# Surrogate-model predictions for possibly hypothetical materials

SrHfCl6 [R-3] by ML-r2SCAN+rVV10 => electron effective mass m* 3 mₑ
YRhAtO6 [P-1] by ML-DFT (r2SCAN) => electron effective mass m* 5 mₑ
Ho4GaSbS9 [Aea2] by ML-DFT (r2SCAN) => electron effective mass m* 2.7 mₑ
LiMgGaF6 [P-31c] by ML-DFT (r2SCAN) => electron effective mass m* 0.6 mₑ
Ba6Y17InO32 [Pm] by ML-r2SCAN+rVV10 => electron effective mass m* 1.6 mₑ
Ca3ZnO4 [P-3m1] by ML-r2SCAN+U => electron effective mass m* 0.4 mₑ
TlAcOS [P4/nmm] by ML-DFT (r2SCAN) => electron effective mass m* 0.4 mₑ
H9C10N2 [P63/m] by ML-DFT (r2SCAN) => electron effective mass m* 3 mₑ
CrBr2Cl [C2/m] by ML-r2SCAN+U+rVV10 => electron effective mass m* 3 mₑ
HoAlTe3 [P21/m] by ML-r2SCAN+rVV10 => electron effective mass m* 0.5 mₑ
Sr2BiInO6 [P21/c] by ML-r2SCAN+rVV10 => electron effective mass m* 0.4 mₑ
Si9H3N3 [C2/c] by ML-r2SCAN+rVV10 => electron effective mass m* 0.6 mₑ